Estimated by a model fitted to DFT

Crystal  Symmetry  Case  Method  Remark  Result
monoclinic ZrO2  P21/c  beryllium dopant on a zirconium site complexed with a sodium dopant on a zirconium site  estimated HSE06 hybrid DFT  shallow levels aren't counted  E(-1/-3) - E_VBM 1.71 eV
diamond cubic Si  Fd-3m  substitutional nitrogen dopant complexed with a copper interstitial  ML-estimated HSE06 hybrid DFT  -  binding energy of the complex (isolated defects minus complex) for N_Si⁻¹ + Cu_i⁺¹ → (N_Si-Cu_i)⁰ 1.51 eV
corundum (Al2O3)  -  lanthanum dopant on an aluminum site complexed with a beryllium interstitial  ML-HSE06 hybrid DFT  shallow levels aren't counted  E(-1/-2) - E_VBM 8.1 eV
Ge  Fd-3m  potassium interstitial migration, diamond-cubic, 1+ charge state  ML-estimated r2SCAN meta-GGA  -  migration barrier 1.33 eV
4H-SiC  -  tellurium dopant on a silicon site complexed with a silicon vacancy  ML-estimated HSE06 hybrid DFT  -  binding energy of the complex (isolated defects minus complex) for Te_Si⁺¹ + V_Si⁻¹ → (Te_Si-V_Si)⁰ 2.47 eV
hexagonal GeO2  -  silicon dopant on a germanium site complexed with a cobalt interstitial  ML-predicted HSE06 hybrid DFT  -  binding energy of the complex (isolated defects minus complex) for Si_Ge⁰ + Co_i⁻¹ → (Si_Ge-Co_i)⁻¹ 0.25 eV
zinc blende CdTe  -  zirconium dopant on a cadmium site complexed with a tellurium vacancy  ML-estimated HSE06 hybrid DFT  -  binding energy of the complex (isolated defects minus complex) for Zr_Cd⁺² + V_Te⁰ → (Zr_Cd-V_Te)⁺² 0.32 eV
wurtzite ZnO  P63mc  fluorine dopant on an oxygen site complexed with a lithium interstitial  estimated HSE06 hybrid DFT  -  binding energy of the complex (isolated defects minus complex) for neutral pair from neutral constituents -0.54 eV
hexagonal La2O3  -  indium dopant on a lanthanum site complexed with an yttrium dopant on a lanthanum site  ML-HSE06 hybrid DFT  -  binding energy of the complex (isolated defects minus complex) for In_La⁰ + Y_La⁰ → (In_La-Y_La)⁰ 0.13 eV
Ti  P63/mmc  vacancy-mediated sodium diffusion on the titanium sublattice, hcp  ML-predicted r2SCAN meta-GGA  -  migration barrier 0.85 eV
HfO2  P21/c  indium interstitial migration, monoclinic, 3+ charge state  ML-predicted r2SCAN meta-GGA  -  migration barrier 2.36 eV
hexagonal BN  -  carbon dopant on a boron site complexed with a niobium dopant on a boron site  estimated HSE06 hybrid DFT  -  binding energy of the complex (isolated defects minus complex) for C_B⁺¹ + Nb_B⁰ → (C_B-Nb_B)⁺¹ 0.74 eV
TiN  Fm-3m  vacancy-mediated arsenic diffusion on the titanium sublattice, rock-salt  ML-r2SCAN meta-GGA  -  migration barrier 3.37 eV
LaAlO3  R-3c  vanadium interstitial migration, rhombohedral, 1+ charge state  ML-estimated HSE06 hybrid DFT  -  migration barrier 1.6 eV
ordered Hf0.5Zr0.5O2  Pc  cadmium dopant on a zirconium site complexed with a tungsten dopant on a zirconium site, an ordered alloy  ML-estimated HSE06 hybrid DFT  -  binding energy of the complex (isolated defects minus complex) for Cd_Zr⁻² + W_Zr⁻¹ → (Cd_Zr-W_Zr)⁻³ -0.12 eV
wurtzite AlN  P63mc  sulfur dopant on a nitrogen site complexed with a tin dopant on an aluminum site  ML-estimated HSE06 hybrid DFT  shallow levels aren't counted  E(0/-1) - E_VBM 5.41 eV
zinc blende Si0.5Ge0.5  -  nitrogen dopant on a silicon site complexed with an antimony dopant on a silicon site, an ordered alloy  surrogate HSE06 hybrid DFT  -  binding energy of the complex (isolated defects minus complex) for neutral pair from neutral constituents 0.99 eV
anatase TiO2  I41/amd  F on O's site next to S on O's site  ML-predicted HSE06 hybrid DFT  shallow levels aren't counted  E(+7/+5) - E_VBM 1.66 eV
zinc-blende ZnSe  F-43m  O on Se's site next to interstitial Cu  ML-HSE06 hybrid DFT  -  binding energy of the complex (isolated defects minus complex) for neutral pair from neutral constituents 0.33 eV
sinoite (Si2N2O)  -  niobium dopant on a silicon site complexed with a tin dopant on a silicon site  ML-estimated HSE06 hybrid DFT  shallow levels aren't counted  E(+1/0) - E_VBM 3.23 eV
alpha-CaF2  -  potassium dopant on a calcium site complexed with an oxygen dopant on a fluorine site  ML-estimated HSE06 hybrid DFT  -  binding energy of the complex (isolated defects minus complex) for K_Ca⁰ + O_F⁺¹ → (K_Ca-O_F)⁺¹ 1.55 eV
MgO  Fm-3m  Cl migration by the interstitial mechanism, rock-salt, charge +1  ML-estimated r2SCAN meta-GGA  -  migration barrier 1.16 eV
cubic Y2O3  Ia-3  silicon dopant on an yttrium site complexed with a lithium interstitial  ML-predicted HSE06 hybrid DFT  -  binding energy of the complex (isolated defects minus complex) for Si_Y⁻¹ + Li_i⁰ → (Si_Y-Li_i)⁻¹ 1.35 eV
β-Si3N4  P63/m  cadmium dopant on a silicon site complexed with a sulfur dopant on a nitrogen site  ML-estimated HSE06 hybrid DFT  -  binding energy of the complex (isolated defects minus complex) for Fermi energy at the conduction band edge -0.59 eV